Estimates, from a fitted model

# ML-estimated dielectric constant; ML-estimated energy of formation [eV/atom]; ML-estimated fundamental gap [electronvolts]
SrBr2O6, 6.9 -0.82 5.3
TeNiMoO6, 13 -1.53 3.0
tetragonal lead titanium zirconium oxide (PbTi0.44Zr0.56O3) (space group P4mm), 280 -2.61 3.6
PbSn0.1Ti0.9O3 (space group P4mm), 150 -2.45 3.7
Ba2(BiO3)Cl, 17 -2.43 3.3
BaCu2AsO5Cl, 9 -1.67 2.6
Fe2S3, 17 -0.54 0.8
praseodymium samarium oxide (PrSmO3), 25 -3.76 4.7
orthorhombic SiTe2H4O10 (space group Fddd), 7.9 -1.45 4.3
I2O7, 7.6 -0.14 3.1
Pb0.76Mg0.24TiO3 (space group P4mm), 110 -2.68 3.6
Dy2CuTe2Cr2O14, 12 -2.17 2.2
Sr5Ta2.3Nb1.7O15 (space group P-3m1), 36 -3.29 4.0
iodine(I) fluoride, 5.7 -0.87 2.2
KEu3NbAs2S11, 15 -1.30 1.5
barium gadolinium oxide (BaGd2O4), 21 -3.56 4.9
YbDyO3, 20 -3.84 4.4
ZnCr3C18SeO21, 4.0 -0.91 3.4
cesium lanthanum oxide (CsLaO2), 20 -2.86 4.5
cadmium zinc vanadium oxide (Cd0.82Zn0.18V2O6), 15 -2.18 2.3
lithium zirconium aluminum oxide (LiZrAlO4), 14 -3.39 5.9
neodymium titanium oxide (Nd2Ti4O11), 32 -3.50 3.3
rhombohedral strontium molybdenum oxide (SrMo6O8) (space group R-3), 18 -1.91 0.75
TmY3B4O12, 11 -3.43 6.7
FBr, 4.6 -0.58 2.7
triclinic Ca4Cr2H22CO20 (space group P1), 7.7 -1.63 3.7
MoS0.4O1.6, 14 -1.84 1.7
Bi0.25Y0.75VO4, 18 -2.85 2.9
MgSnO3, 10 -2.44 4.6
CeNbTeSe6, 18 -0.97 0.9
DyNbSnO6 (space group Pnma), 21 -2.92 3.8
Mg2C, 15 -0.06 1.6